compound	symmetry	case	theory	remark	result
ordered ZnTe0.8Se0.2	P3m1	-	ML-r2SCAN meta-GGA	-	estimated band gap 1.11 eV
Ta5TiC4 (10-1)	C2/m	-	ML-RPBE	-	adsorption energy of H by RPBE -0.93 eV
Ga2O3(01-12) (R-3c) grown on Ge4As2Te7(0001) (R-3m)	-	-	ML-r²SCAN+rVV10 with HSE06 band edges	-	valence offset (film less substrate) -3.01 eV
BaTe	Fm-3m	Sb substituting for Te (Sb_{Te})	ML-DD-RSH-CAM	further charges may be stable	transition level above valence band (0/-1) 1.31 eV
AlSiSe3	P-31m	neutral Se vacancy, Se-rich	ML-r²SCAN+rVV10	-	defect formation energy 2.45 eV
ScNiSb(110) (F-43m) covered by BiTaO4(010) (Pnna)	-	-	ML-r²SCAN+rVV10	this method failed a lab check	work of separation 1.27 J/m²
C6H9NO7Se	P-1	-	ML-r²SCAN+rVV10	-	mean electron mass 6.2 electron masses
I4/mmm In(110) on R-3m NaErS2(10-14)	-	-	ML-r²SCAN+rVV10 with HSE06 band edges	this method failed a lab check; 4f levels left out	electron barrier 0.90 eV
SnNiCuSc (110)	F-43m	-	ML-r2SCAN meta-GGA	-	adsorption energy of O by r2SCAN -2.25 eV
Zn3(PO4)2	Fdd2	-	ML-r2SCAN meta-GGA	-	shear modulus 26.9 GPa
CuPtCa	P213	one platinum and one copper atom with their lattice sites swapped, charge: 0	ML-r2SCAN meta-GGA	-	energy to exchange two nearby atoms 0.91 eV
FeCa3O4	C2/m	-	ML-r²SCAN+U	-	energy of formation -2.82 eV per atom
AuPd4La2Si3 (112)	P-4m2	-	ML-r2SCAN meta-GGA	-	work function 3.75 eV
monolayer MoSi2N4 on Tl(10-10)	-	-	ML-r²SCAN+rVV10	-	unrelaxed work of separation 0.30 J/m²
V3Co20B6	Fm-3m	(331) surface	ML-r2SCAN meta-GGA	-	work function 4.57 eV
Mg3Se2S	Cc	-	ML-r2SCAN meta-GGA	-	mean lattice thermal conductivity with one isotope of each element at 300 K by the Boltzmann equation in r2SCAN 13.7 W/(m K)
Ga3S7	P-1	-	ML-r2SCAN meta-GGA	-	bulk modulus 15.2 GPa
NiMnSc	Imma	-	ML-r2SCAN meta-GGA	-	bulk modulus 108 GPa
Mo12Ca3H12O41	P63/mmc	-	ML-r²SCAN+U	-	mean electron mass 6.7 electron masses
SrZrO3/KTaO3 on CaZr0.5Ti0.5O3(001)	-	-	an ML model of a dielectric-dependent hybrid + spin-orbit coupling	this method failed a lab check	hole barrier from the first layer into the second -0.15 eV
Zn2CdO3	Cc	-	ML-r²SCAN+rVV10, quasi-harmonic to first order	-	mean linear thermal expansion at 300 K by r2SCAN 3.2 10⁻⁶/K
WMo2Zn9O18	P21/c	-	ML-r2SCAN meta-GGA	-	energy of formation -1.82 eV per atom
AlZnAsS	I212121	-	ML-HSE06 hybrid DFT	-	electronic permittivity 6.65
aluminum magnesium tantalum silicon oxide glass (Al0.39Mg0.3Ta0.21Si0.1O1.61)	-	-	ML-HSE06 hybrid DFT	a learned potential made the glass	estimated gap with tail states 5.18 eV
AlAs0.0625P0.6875Sb0.25/AlAs0.1875P0.8125 on GaAs(001)	-	-	ML-HSE06 + spin-orbit coupling	this method failed a lab check	electron barrier from the first layer into the second -0.17 eV
1L-MoTe2 contacted by RuAl(110)	-	-	ML-r²SCAN+rVV10 with HSE06 band edges	this method failed a lab check	electron barrier 0.68 eV
ScPt2O6	P-31m	-	ML-r2SCAN meta-GGA	-	energy of formation -1.43 eV per atom
Na(110) bonded to MgTiO3(10−14)	-	-	ML-r²SCAN+rVV10	this method failed a lab check	work of separation 0.70 J/m²
two-layer PtNBr	-	-	ML-r²SCAN+rVV10	this method failed a lab check	work of separation 0.282 J/m²
silicon lanthanum zirconium oxide glass (Si0.49La0.28Zr0.23O1.86)	-	-	ML-r²SCAN+rVV10	a learned potential made the glass	density 4.32 g/cm³
Ca3Tm2Ge18Ir6Pd2	R-3c	-	ML-r2SCAN meta-GGA	-	bulk modulus 125 GPa
CaH2(100) (Pnma) covered by CaCd2As2(0001) (P-3m1)	-	-	ML-r²SCAN+rVV10	this method failed a lab check	work of separation 0.80 J/m²